Surrogate-model predictions

According to surrogate r²SCAN+rVV10, the Ti-terminated TiB2(0001)–Fe(110) interface (remark: this method has passed no lab check, and failed one on pairs that react) has an ideal work of separation (W_sep) of 5.2 J/m^2.
According to surrogate r²SCAN+rVV10, cubic YPd3(110) with a tetragonal ZrAl3(001) overlayer has a separation work of 3.94 J/m^2.
According to surrogate r²SCAN+rVV10, cubic ZnS(110) with a tetragonal CuGaS2(101) overlayer has a separation work of 0.47 J/m^2.
According to surrogate r²SCAN+rVV10, B2 HoHg(111) with a trigonal Ti3O(0001) overlayer has a separation work of 3.15 J/m^2.
According to surrogate r²SCAN+rVV10, the BaO-terminated BaSnO3(001)–Al3Sc(111) interface (remark: this method failed a lab check: a work of adhesion's change between two substrates) has an ideal work of separation (W_sep) of 0.92 J/m^2.
According to surrogate r²SCAN+rVV10, cubic SrZrO3(110) with a monoclinic Ni3Sn4(001) overlayer (remark: this method failed a lab check: work of separation) has a separation work of 1 J/m^2.
At the surrogate r²SCAN+rVV10 level, Fm-3m NdSe(100) on C2/m Ni3Sn4(100) shows a separation work of 2.01 J/m^2.
At the surrogate r²SCAN+rVV10 level, orthorhombic MgB4(100) with a cubic GaSb(111)A overlayer shows a separation work of 0.82 J/m^2.
According to surrogate r²SCAN+rVV10, Co2Si-type Ni2Ge(001) with a cubic TbHg(110) overlayer has a separation work of 3.49 J/m^2.
According to surrogate r²SCAN+rVV10, Pm-3m VTc(110) on P63/mmc Mg(0001) has a separation work of 2.88 J/m^2.
According to surrogate r²SCAN+rVV10, tetragonal BAsO4(100) with a face-centered cubic Au(100) overlayer (remark: this method failed a lab check: work of separation) has a separation work of 0.44 J/m^2.
At the surrogate r²SCAN+rVV10 level, Pmmn CuTe(001) on I-42d AgAlTe2(110) (remark: this method failed a lab check: work of separation) shows a separation work of 0.18 J/m^2.
According to surrogate r²SCAN+rVV10, Im-3m K(110) on Fm-3m Be2C(111) (remark: this method failed a lab check: work of separation) has a separation work of 0.28 J/m^2.
At the surrogate r²SCAN+rVV10 level, I4/mcm W5Si3(110) on Im-3m Cr(110) shows a separation work of 4.49 J/m^2.
According to surrogate r²SCAN+rVV10, the Sr-terminated SrZrO3(010)–Zr(0001) interface (remark: this method failed a lab check: a work of adhesion's change between two substrates) has an ideal work of separation (W_sep) of 1.66 J/m^2.
According to surrogate r²SCAN+rVV10, Fd-3m YRh2(110) on Fm-3m LiI(110) (remark: this method failed a lab check: work of separation) has a separation work of 0.96 J/m^2.